Rough figures, taken from calculations and perturbed at random

approximate r2SCAN predicts that Cr migration by the interstitial mechanism in Al2O3 [C2/m] (θ-phase, charge +3, unpaired electrons: 3) (remark: r2SCAN's barrier changed by +0.47 eV from the smaller supercell to the larger, so it may not be converged in the cell's size; In r2SCAN a form with the displaced host atom further from the guest, or the host further rearranged, lies up to 0.2 eV below the lowest compact form) has a migration barrier (along [0 1 0]) of 1.65 eV. approximate r2SCAN predicts that the interstitial Cl atom with charge -1 in Y3Al5O12 (garnet) (remark: In r2SCAN a form with the displaced host atom further from the guest, or the host further rearranged, lies up to 0.7 eV below the lowest compact form) has a diffusion barrier (along [1 -1 1]) of 0.42 eV. approximate r2SCAN gives P(Si) diffusing via V(Si) in NiSi2 [Fm-3m] (fluorite-type) an energy barrier for diffusion (excluding formation) (in all three dimensions) of 1.62 eV.